* Co60Al16P24 metallic glass: ML-DFT (r2SCAN) (remark: a learned potential made the glass) formation energy per atom (E_form) -0.27 eV/atom
* amorphous Zr61Si21La14Al4 oxide: ML-r2SCAN+rVV10 (remark: a learned potential made the glass) formation energy per atom (E_form) -3.53 eV/atom
* amorphous 76.2Al2O3-14.3Ta2O5-9.5ZrO2 (mol%): ML-r2SCAN+rVV10 (remark: a learned potential made the glass) formation energy per atom (E_form) -3.21 eV/atom
* amorphous Si42B34Ir24 oxide: ML-r2SCAN+rVV10 (remark: a learned potential made the glass) formation energy per atom (E_form) -2.49 eV/atom
* amorphous Te50Mo50 oxide: ML-r2SCAN+rVV10 (remark: a learned potential made the glass) formation energy per atom (E_form) -1.72 eV/atom
* amorphous 25.4B2O3-50.7BaO-17.9P2O5-6Al2O3 (mol%): ML-r2SCAN+rVV10 (remark: a learned potential made the glass) formation energy per atom (E_form) -2.91 eV/atom
* a-Si0.95Al0.05O1.587N0.258: ML-r2SCAN+rVV10 (remark: a learned potential made the glass) formation energy per atom (E_form) -2.65 eV/atom
* amorphous 70.6HfO2-22.5TiO2-7Al2O3 (mol%): ML-r2SCAN+rVV10 (remark: a learned potential made the glass) formation energy per atom (E_form) -3.59 eV/atom
* amorphous Ta66Zr20La14 oxide: ML-r2SCAN+rVV10 (remark: a learned potential made the glass) formation energy per atom (E_form) -3.27 eV/atom
* amorphous La71Ge29 oxynitride with 95% N: ML-r2SCAN+rVV10 (remark: a learned potential made the glass) formation energy per atom (E_form) -1.48 eV/atom
* Mo86Fe14 metallic glass: ML-DFT (r2SCAN) (remark: a learned potential made the glass) formation energy per atom (E_form) 0.35 eV/atom
* amorphous 67.5GeO2-32.5Al2O3 (mol%): ML-r2SCAN+rVV10 (remark: a learned potential made the glass) formation energy per atom (E_form) -2.37 eV/atom
* Ti65Nb22Al13 metallic glass: ML-DFT (r2SCAN) (remark: a learned potential made the glass) formation energy per atom (E_form) 0.02 eV/atom
* amorphous B60Al40 oxynitride with 50% N: ML-r2SCAN+rVV10 (remark: a learned potential made the glass) formation energy per atom (E_form) -1.88 eV/atom
* amorphous 91SiO2-9ZnO (mol%): ML-r2SCAN+rVV10 (remark: a learned potential made the glass) formation energy per atom (E_form) -2.88 eV/atom
* Ta31Mo30Si39 metallic glass (ρ = 2.559 g/cm³): ML-r2SCAN+rVV10 (remark: a learned potential made the glass) formation energy per atom (E_form) -0.03 eV/atom